F-43m InSb(100) on P63/mmc MoTe2(0001), fit 2
functional: ML-r²SCAN+rVV10 with HSE06 band edges
valence band offset (InSb relative to MoTe2): 0.9 eV

cubic LiF(100)/cubic BeTe(110) stack
functional: ML-r²SCAN+rVV10 with HSE06 band edges
valence band offset (LiF relative to BeTe): -5.0 eV

cubic MgAl2O4(111)/cubic CsF(100) stack, fit 2
functional: ML-r²SCAN+rVV10 with HSE06 band edges
valence band offset (MgAl2O4 relative to CsF): 2.3 eV

monoclinic Pb2O3(100)/orthorhombic La2TiO5(100) stack
functional: ML-r²SCAN+rVV10 with HSE06 band edges
valence band offset (Pb2O3 relative to La2TiO5): 0.7 eV

orthorhombic SrSi6N8(010)/cubic KI(100) stack
functional: ML-r²SCAN+rVV10 with HSE06 band edges
valence band offset (SrSi6N8 relative to KI): 0.5 eV

cubic Sr3BiN(110)/monoclinic LaTaO4(001) stack
functional: ML-r²SCAN+rVV10 with HSE06 band edges
valence band offset (Sr3BiN relative to LaTaO4): 4.2 eV

cubic Ge(110)/cubic TiPtGe(110) stack
functional: ML-r²SCAN+rVV10 with HSE06 band edges
valence band offset (Ge relative to TiPtGe): 0.4 eV

rhombohedral RbHoS2(10-14)/orthorhombic PbZrO3(100) stack, fit 2
functional: ML-r²SCAN+rVV10 with HSE06 band edges
remark: 4f levels left out
valence band offset (RbHoS2 relative to PbZrO3): 0.1 eV

cubic SiC2N4(100)/rhombohedral Al2O3(0001) stack, fit 2
functional: ML-r²SCAN+rVV10 with HSE06 band edges
valence band offset (SiC2N4 relative to Al2O3): 0.5 eV

trigonal Pr2O2Se(01-11)/orthorhombic CsPbBr3(010) stack
functional: ML-r²SCAN+rVV10 with HSE06 band edges
remark: 4f levels left out
valence band offset (Pr2O2Se relative to CsPbBr3): -0.1 eV

hexagonal AlN(10-10)/AgSiS2(103) [I-42d] stack, fit 2
functional: ML-r²SCAN+rVV10 with HSE06 band edges
valence band offset (AlN relative to AgSiS2): -1.3 eV

cubic NaBr(100)/tetragonal CuGaSe2(110) stack
functional: ML-r²SCAN+rVV10 with HSE06 band edges
valence band offset (NaBr relative to CuGaSe2): -2.2 eV

cubic BeTe(111)B/trigonal SiO2(10-10) stack
functional: ML-r²SCAN+rVV10 with HSE06 band edges
valence band offset (BeTe relative to SiO2): 3.8 eV

P63/mmc BaAgSb(10-12) on R-3m Th3N4(0001)
functional: ML-r²SCAN+rVV10 with HSE06 band edges
valence band offset (BaAgSb relative to Th3N4): 1.6 eV

tetragonal TlAlF4(001)/cubic KI(100) stack
functional: ML-r²SCAN+rVV10 with HSE06 band edges
valence band offset (TlAlF4 relative to KI): -1.0 eV

orthorhombic CrSBr(001)/hexagonal BeO(11-20) stack
functional: ML-r²SCAN+rVV10 with HSE06 band edges
valence band offset (CrSBr relative to BeO): 1.3 eV

orthorhombic CrSBr(001)/orthorhombic ScAlN2(100) [wurtzite (11-20)] stack
functional: ML-r²SCAN+rVV10 with HSE06 band edges
valence band offset (CrSBr relative to ScAlN2): -1.1 eV

cubic Ar(100)/hexagonal MoTe2(0001) stack, fit 2
functional: ML-r²SCAN+rVV10 with HSE06 band edges
valence band offset (Ar relative to MoTe2): -5.9 eV

orthorhombic MgSiN2(120)/orthorhombic K2S3(110) stack, fit 2
functional: ML-r²SCAN+rVV10 with HSE06 band edges
valence band offset (MgSiN2 relative to K2S3): -1.0 eV

tetragonal Ba4As2O(001)/cubic C(100) stack
functional: ML-r²SCAN+rVV10 with HSE06 band edges
valence band offset (Ba4As2O relative to C): 1.1 eV

hexagonal BN(0001)/tetragonal Pr2O2Te(101) stack, fit 2
functional: ML-r²SCAN+rVV10 with HSE06 band edges
remark: 4f levels left out
valence band offset (BN relative to Pr2O2Te): -3.8 eV

trigonal MgBe2N2(0001)/rhombohedral ZnPtF6(01-12) stack
functional: ML-r²SCAN+rVV10 with HSE06 band edges
valence band offset (MgBe2N2 relative to ZnPtF6): 2.6 eV

tetragonal BaTiO3(100)/tetragonal Cu2ZnSnS4(100) stack
functional: ML-r²SCAN+rVV10 with HSE06 band edges
valence band offset (BaTiO3 relative to Cu2ZnSnS4): -0.5 eV

TiO2(101) [I41/amd]/rhombohedral NaYS2(10-14) stack, fit 2
functional: ML-r²SCAN+rVV10 with HSE06 band edges
valence band offset (TiO2 relative to NaYS2): -2.2 eV